Surrogate-model predictions

compound; symmetry; case; method; remark; result
HfO2; Pca21, no. 29; Na_Hf–As_O complex; ML-estimated HSE06; shallow levels aren't counted; (−3/−4) level relative to the valence band maximum 3.38 eV
3C-SiC; F-43m; vacancy of C next to interstitial Cr; surrogate HSE06; shallow levels aren't counted; (+2/+1) level's depth below the conduction band minimum 1.06 eV
2H-AlN; -; C_i–Y_Al complex; surrogate HSE06; shallow levels aren't counted; (+4/+2) level relative to the valence band maximum 0.74 eV